Calculated results with some random noise added

With approximate HSE06, we obtain for cobalt diffusing interstitially in garnet Y3Al5O12 (Ia-3d) (q=0, unpaired electrons: 1) a migration barrier for 3D diffusion of 0.66 eV. Calculations on nickel diffusing interstitially in wurtzite ZnO (P63mc) (q=+2, unpaired electrons: 2) with approximate r²SCAN yield a (0 0 1) in-plane migration barrier of 1.06 eV. With approximate HSE06, we obtain for Ta migration by the interstitial mechanism in BeO (P63mc) (wurtzite, charge +2, unpaired electrons: 1) a (0 0 1) in-plane migration barrier of 1.65 eV. Calculations on O migration by the interstitial mechanism in CaF2 (Fm-3m) (fluorite-type, charge 0) with approximate r²SCAN yield a migration barrier for 3D diffusion of 0.46 eV. Calculations on Ar migration by the interstitial mechanism in GaSb (F-43m) (zinc-blende, charge 0) with approximate r²SCAN yield a migration barrier for 3D diffusion of 1.27 eV. Calculations on copper diffusing interstitially in monoclinic HfO2 (P21/c) (q=+2, unpaired electrons: 1) with approximate r²SCAN yield a migration barrier for 3D diffusion of 3.27 eV. Calculations on K migration by the interstitial mechanism in Sc2O3 (Ia-3) (bixbyite, charge +1) with approximate r²SCAN yield a migration barrier for 3D diffusion of 2.29 eV. Calculations on copper diffusing interstitially in ordered zinc-blende SiGe (F-43m) (q=0, unpaired electrons: 1) with approximate HSE06 (remark: At the lowest form or the saddle a carrier is only weakly bound, and spreads over much of the supercell; The lowest form's or the saddle's largest moves, in the smaller cell and then in HSE06, add up to over 0.8 Å, so HSE06's value is less sure) yield a migration barrier for 3D diffusion of 0.2 eV. Calculations on diffusion of tantalum-site platinum via tantalum vacancies in rock-salt TaC (Fm-3m) with approximate r²SCAN (remark: The search reached its limit of time before it had tried every likely hop, so a lower path is likelier than usual; The lowest form has the vacancy as far from the guest as the definition allows, so they may repel, and be kept together only by the definition) yield a migration barrier for 3D diffusion of 3.64 eV. With approximate HSE06, we obtain for Ta migration by the interstitial mechanism in TiO2 (I41/amd) (anatase, charge +5) (remark: In r2SCAN a form with the displaced host atom further from the guest, or the host further rearranged, lies up to 0.3 eV below the lowest compact form) a migration barrier for 3D diffusion of 3.08 eV. Calculations on Hf migration by the interstitial mechanism in GaN (P63mc) (wurtzite, charge +4) with approximate HSE06 (remark: In r2SCAN a form with the displaced host atom further from the guest, or the host further rearranged, lies up to 0.2 eV below the lowest compact form) yield a (0 0 1) in-plane migration barrier of 1.25 eV. Calculations on Ti migration by the interstitial mechanism in WS2 (P63/mmc) (bulk 2H, charge +1, unpaired electrons: 3) with approximate r²SCAN yield a (0 0 1) in-plane migration barrier of 0.96 eV. With approximate HSE06, we obtain for antimony diffusing interstitially in ordered crystalline InGaZnO4 (P2/m) (q=+5) (remark: In r2SCAN a form with the displaced host atom further from the guest, or the host further rearranged, lies up to 0.8 eV below the lowest compact form; The lowest form's or the saddle's largest moves, in the smaller cell and then in HSE06, add up to over 0.8 Å, so HSE06's value is less sure) an Em along [0 1 0] of 2.17 eV. Calculations on Ga migration by the interstitial mechanism in AlN (P63mc) (wurtzite, charge +3) with approximate r²SCAN yield a (0 0 1) in-plane migration barrier of 1.34 eV. Calculations on Br migration by the interstitial mechanism in ZnS (F-43m) (zinc-blende, charge -1) with approximate r²SCAN yield a migration barrier for 3D diffusion of 0.22 eV. Calculations on tin diffusing interstitially in corundum Al2O3 (R-3c) (q=+4) with approximate r²SCAN (remark: 1 of the search's elastic bands or relaxations gave no result, which could hide a lower path; In r2SCAN a form with the displaced host atom further from the guest, or the host further rearranged, lies up to 0.4 eV below the lowest compact form) yield a migration barrier for 3D diffusion of 3.83 eV.